Estimates for ideal, clean interfaces

TiGe<sub>2</sub>(111) deposited on YH<sub>2</sub>(111) | ML-r2SCAN+rVV10 | interfacial work of separation 1.81 J/m²
YGe(111) deposited on PtGe<sub>2</sub>(010) | ML-r2SCAN+rVV10 | interfacial work of separation 2 J/m²
YPt<sub>2</sub>(110) deposited on Bi<sub>2</sub>S<sub>3</sub>(100) | ML-r2SCAN+rVV10 (remark: this method failed a lab check: work of separation) | interfacial work of separation 1.47 J/m²
Pd(110) deposited on LiZnP(110) | ML-r2SCAN+rVV10 (remark: this method failed a lab check: work of separation) | interfacial work of separation 2.79 J/m²
P42/m PdS(001) on P4/nmm PbClF(001) | ML-r2SCAN+rVV10 | interfacial work of separation 0.45 J/m²
Cu<sub>3</sub>Au(100) deposited on ThOTe(001) | ML-r2SCAN+rVV10 (remark: this method failed a lab check: work of separation) | interfacial work of separation 1.11 J/m²
BaNbO<sub>3</sub>(110) deposited on Co<sub>2</sub>B(101) | ML-r2SCAN+rVV10 | interfacial work of separation 1.96 J/m²
CoSi(100) deposited on RbIO<sub>3</sub>(11-20) | ML-r2SCAN+rVV10 (remark: this method failed a lab check: work of separation) | interfacial work of separation 1.84 J/m²
PtGe<sub>2</sub>(101) deposited on CoSi(110) | ML-r2SCAN+rVV10 | interfacial work of separation 2.31 J/m²
LaCd(110) deposited on cubic La(111) | ML-r2SCAN+rVV10 | interfacial work of separation 1.69 J/m²
Ru<sub>5</sub>Si<sub>3</sub>(110) deposited on hexagonal NbN(10-11) | ML-r2SCAN+rVV10 | interfacial work of separation 4.68 J/m²
Fm-3m YH2(111) on Pmmm KAuO2(001) | ML-r2SCAN+rVV10 (remark: this method failed a lab check: work of separation) | interfacial work of separation 0.09 J/m²